Machine-learning estimates, not calculations

formula  method  remark  result
film of NiSi(001) on TiTe2(0001)  ML-r2SCAN+rVV10  -  interface separation energy 0.89 J m⁻²
film of IrSi(011) on Ba2ZnSb2(011)  ML-r2SCAN+rVV10  this method failed a lab check: work of separation  interface separation energy 1.58 J m⁻²
Ti(0001) on TiSi(210) (FeB structure)  ML-r2SCAN+rVV10  this method has passed no lab check, and failed one on pairs that react  work of interfacial separation per unit area 3.84 J m⁻²
film of Cu3Sn(001) on TlInSe2(110)  ML-r2SCAN+rVV10  this method failed a lab check: work of separation  interface separation energy 0.65 J m⁻²
film of Hf2Ge(101) on CaCl2(100)  ML-r2SCAN+rVV10  this method failed a lab check: work of separation  interface separation energy 0.65 J m⁻²
Pm-3m TiTc(110) on I4/mmm Ca4P2O(101)  ML-r2SCAN+rVV10  this method failed a lab check: work of separation  interface separation energy 1.88 J m⁻²
P63/mmc Cd(10-10) on Cmcm TiSi2(001)  ML-r2SCAN+rVV10  -  interface separation energy 1.36 J m⁻²
film of LiI(111) on SrMg2Sb2(10-11)  ML-r2SCAN+rVV10  -  interface separation energy 0.42 J m⁻²